Surrogate-model predictions

According to estimated HSE06, Se on O's site next to interstitial vanadium (V, which isn't a vacancy) in monoclinic HfO2 in P21/c has a pairing energy (Fermi level at the conduction band minimum, energy released on pairing) of 0.65 eV.

At the ML-estimated HSE06 level, the complex formed by fluorine at an interstitial site and a beryllium dopant on an aluminum site (F_i–Be_Al) in α-Al2O3 shows a pairing energy ((Be_Al–F_i)^{0} from Be_Al^{0} + F_i^{0}, energy released on pairing) of 1.38 eV.

According to estimated HSE06, the complex formed by copper at an interstitial site and a gallium dopant on a carbon site (Cu_i–Ga_C) in 4H-SiC has a pairing energy ((Ga_C–Cu_i)^{+} from Ga_C^{0} + Cu_i^{+}, energy released on pairing) of 0.62 eV.

According to ML-estimated HSE06, a vacancy of As next to interstitial F in zinc-blende GaAs in F-43m has a pairing energy (Fermi level at the conduction band minimum, energy released on pairing) of 0.83 eV.